compound  space group  system  functional  remark  result
BaV2N4  P63  -  ML-HSE06  -  E_form -1.0 eV per atom
MnPSe3 (manganese phosphorus triselenide)  P1  (01-2) face  ML-r2SCAN+rVV10  -  surface energy 0.4 J m-2
amorphous Si0.8Ga0.2O1.9 on Ge7Sn  -  -  ML-r2SCAN with hybrid band edges  a learned potential made the glass; this method failed a lab check  conduction-edge offset (barrier for electrons) 3.7 eV
Tl4ThSe4  C2/m  -  ML-HSE06  -  predicted band gap 1.8 eV
cubic BeSe(110) with a cubic GaP(110) overlayer  -  -  ML-r2SCAN+rVV10 with HSE06 band edges  -  valence band lineup (GaP measured from BeSe) 0.7 eV
amorphous La0.55Al0.35Zr0.1O1.55  -  -  ML-r2SCAN  a learned potential made the glass  dielectric constant κ (static) 20
C10H14B2CdCl4N2O4  P-1  point defect V_H  ML-DD-RSH-CAM  further charges may be stable  transition level ε(-1/0) measured from the VBM 4.3 eV
amorphous Sb0.26P0.05Te0.69  -  -  ML-r2SCAN+rVV10  a learned potential made the glass  elastic modulus 21 GPa
V2O5 (vanadia)  C2/c  point defect O_i  ML-DD-RSH-CAM  further charges may be stable  transition level ε(0/+1) measured from the VBM 2.2 eV
amorphous Si-H (47 at.% H, balance Si, 1.769 g/cc)  -  -  ML-r2SCAN  a learned potential made the glass  dielectric constant κ (static) 9
Ba5Zn5In (0001) surface  P-6m2  -  ML-r2SCAN  -  surface energy 0.4 J m-2
rock-salt TbAs(100) on top of rock-salt MgO(100)  -  -  ML-r2SCAN+rVV10 with HSE06 band edges  this method failed a lab check; 4f levels left out  n-type SBH 3.4 eV
CaIn6 (112) surface  P4/nbm  -  ML-r2SCAN  -  work function 3.9 eV
RbMnBrCl2  R-3m  -  ML-r2SCAN+U+rVV10  -  average electron effective mass 4 m_e
MnV4Sb2SeO16  C2/c  -  ML-r2SCAN+U, with HSE06's ε∞  -  ε(0) 11
interface of Al0.25Ga0.75N with In0.1875Ga0.8125N, (0001) orientation, at the in-plane lattice constant of AlN  -  -  ML-HSE06 with spin–orbit coupling  this method failed a lab check  conduction band lineup (In0.1875Ga0.8125N measured from Al0.25Ga0.75N) -0.9 eV
ScRe2/GaN(10-10)  -  -  ML-r2SCAN  -  γ_int 0.9 J m-2
tetragonal Nb5Si3(110) on top of half-Heusler YNiSb(110)  -  -  ML-r2SCAN+rVV10 with HSE06 band edges  this method failed a lab check  n-type SBH 0.2 eV
MoSe2 monolayer in contact with Ni(100)  -  -  ML-r2SCAN+rVV10  -  work of adhesion W_adh for rigid separation 1.4 J m-2
amorphous Ge46C33Si21 oxynitride with 30% N  -  -  ML-r2SCAN+rVV10  a learned potential made the glass  mass density ρm 3.6 g cm⁻³
RbInSe2  C2/m  carriers: both  ML-HSE06 with spin-orbit coupling where it matters, averaged at 300 K, over all directions  -  average hole effective mass (HSE06) 1.1 m_e
Sm3(LaO3)S3  P-1  -  ML-r2SCAN  -  effective hole mass 1.1 m_e
SrBi2Se4  R-3m  -  ML-r2SCAN and r2SCAN+rVV10  -  high-frequency dielectric constant 10
KLiTiS3  P-1  -  ML-r2SCAN+D4  -  bulk modulus K 29 GPa